# Approximate values from a learned model for known or invented materials (not calculations)

With ML-r²SCAN, we obtain for NaCa₂ReO₆ in P3, No. 143 an estimated hydrostatic deformation potential of the gap (dE_g/dlnV) of -0.87 eV.
Calculations on BeCdSO in P2₁2₁2₁, No. 19 with ML-r²SCAN yield a combined IR intensity of all vibrational modes of 2748 km/mol.
With ML-r²SCAN, we obtain for Sr₂RhPt₃As₄ in P-4m2, No. 115 an absorptive part of the interband relative permittivity at 2 eV of 11.2.
Calculations on CoGa₅(BO₃)₆ in P-3, No. 147 (at 300 kelvin) with ML-r²SCAN yield a median v_g (heat carriers) of 4.54 km/s.
Calculations on SrCuInTe₃ in P2₁/m, No. 11 (at 300 kelvin) with ML-r2SCAN+rVV10 yield a heat-capacity-weighted phonon–phonon linewidth in per cent of frequency of 4.37.
Calculations on C3H5VO2SZn in P212121 with ML-r2SCAN+rVV10 yield a T_Debye of 335 K.
With ML-r²SCAN, we obtain for Ti5Ge4Pd in P4/mmm an absorptive part of the interband relative permittivity at 5 eV of 12.5.
With ML-r²SCAN, we obtain for SrMg3Zr2As6Pd12 in R-3m an absorptive part of the interband relative permittivity at 0.75 eV of 36.4.